Rough figures, taken from calculations and perturbed at random.

Approximate r2SCAN meta-GGA | the beryllium-nitrogen pair (BeC–NC) in cubic diamond (carbon) | association energy (positive = bound) for (Be_C–N_C) (q = -1) from Be_C (q = -2) + N_C (q = +1) | about 3.94 eV
The approximate HSE06 hybrid DFT functional places the association energy (positive = bound) for Fermi level in the middle of the gap for the tin-vacancy pair (SnGa–VIn) in IGZO (No. 10, an ordered alloy) (remark: Sn_Ga–v_In(-2) can rearrange into a lower defect; Sn_Ga–v_In can rearrange into a lower defect) at about 1.5 eV.
Evaluating the association energy (positive = bound) for (S_O–S_O) (q = 0) from S_O (q = 0) + S_O (q = 0) for S on O's site next to S on O's site in beta-Ga2O3 (C2/m) with approximate PBE0 gives 0.5 eV.
With approximate HSE06 hybrid DFT, the association energy (positive = bound) for (Se_As–Si_Ga) (q = 0) from Se_As (q = +1) + Si_Ga (q = +1) + 2 e⁻ for the selenium-silicon pair (SeAs–SiGa) in zinc-blende gallium arsenide is about -0.2 eV.
Here the association energy (positive = bound) for (C_O–C_O) (q = -1) from C_O (q = -1) + C_O (q = 0) for the carbon-carbon pair (CO–CO) in beta-gallium(III) oxide (No. 12) is given by approximate HSE06 hybrid DFT as about 3.18 eV.
The approximate HSE06 hybrid DFT prediction for the association energy (positive = bound) for Fermi level at the conduction band minimum of the aluminum-nitrogen pair (AlGe–NGe) in germanium-I is about 0.9 eV.
For the association energy (positive = bound) for (Mg_Si–Sc_Si) (q = 0) from Mg_Si (q = 0) + Sc_Si (q = 0) of Mg on Si's site next to Sc on Si's site in 4H-SiC (P63mc), approximate HSE06 hybrid DFT yields 0.25 eV.
At the approximate HSE06 hybrid DFT level, the association energy (positive = bound) for Fermi level at the conduction band minimum for the lithium-silicon pair (LiGa–SiGa) in hexagonal gallium nitride is about 1.18 eV.
Method: approximate HSE06 hybrid DFT; property: association energy (positive = bound) for Fermi level at the valence band maximum; structure: the beryllium-indium pair (BeGa–InGa) in hexagonal gallium nitride; value: about 0.56 eV.
Question: For the vacancy-vacancy pair (VZn–VZn) in sphalerite zinc telluride (remark: v_Zn–v_Zn can rearrange into a lower defect), what is the association energy (positive = bound) for (Va_Zn–Va_Zn) (q = -3) from Va_Zn (q = -2) + Va_Zn (q = -1) in approximate HSE06 hybrid DFT? Answer: about -0.3 eV.
[approximate r2SCAN meta-GGA] The association energy (positive = bound) for (Mg_Al–N_O) (q = -2) from Mg_Al (q = -1) + N_O (q = -1) for the magnesium-nitrogen pair (MgAl–NO) in rhombohedral LAO (No. 167) is -0.6 eV.
Approximate HSE06 hybrid DFT | the hafnium-sodium pair (Hf_Si–Na_i) in low quartz (silica) (remark: the host may rearrange around Hf_Si–Na_i(-1); the host may rearrange around Na_i(-1)) | association energy (positive = bound) for Fermi level at the conduction band minimum | 0.95 eV
The approximate r2SCAN meta-GGA functional places the association energy (positive = bound) for (Zn_Si–Cr_i) (q = +1) from Zn_Si (q = 0) + Cr_i (q = +1) for the zinc-chromium pair (Zn_Si–Cr_i) in diamond cubic silicon (No. 227) at 2.15 eV.
Within the approximate HSE06 hybrid DFT approximation, the association energy (positive = bound) for (C_Al–C_Al) (q = +4) from C_Al (q = +2) + C_Al (q = +2) for the carbon-carbon pair (CAl–CAl) in corundum (aluminum oxide) takes the value 0.5 eV.
For the association energy (positive = bound) for (N_O–Va_Ga) (q = +3) from N_O (q = +2) + Va_Ga (q = +1) of the nitrogen-vacancy pair (NO–VGa) in beta-gallium(III) oxide (No. 12) (remark: N_O–v_Ga can rearrange into a lower defect; v_Ga(+1) can rearrange into a lower defect; the host may rearrange around v_Ga(+1); v_Ga can rearrange into a lower defect), approximate HSE06 hybrid DFT yields about 6.27 eV.
Here the association energy (positive = bound) for Fermi level in the middle of the gap for the titanium-vacancy pair (TiZr–VO) in monoclinic zirconium dioxide (No. 14) is given by approximate HSE06 hybrid DFT as 0.43 eV.
The association energy (positive = bound) for (Va_S–Va_Zn) (q = -2) from Va_S (q = 0) + Va_Zn (q = -2) obtained with approximate r2SCAN meta-GGA for the vacancy-vacancy pair (VS–VZn) in sphalerite (zinc sulphide) is 1.06 eV.
In the approximate HSE06 hybrid DFT description of the calcium-vacancy pair (CaY–VY) in cubic yttria (remark: Ca_Y–v_Y(+2) can rearrange into a lower defect; the host may rearrange around Ca_Y–v_Y(+2); the host may rearrange around Ca_Y(+1); the host may rearrange around v_Y(+2); a lower state of v_Y(+2) may be missing), the association energy (positive = bound) for Fermi level at the host's own trapped hole's level is about 0.84 eV.
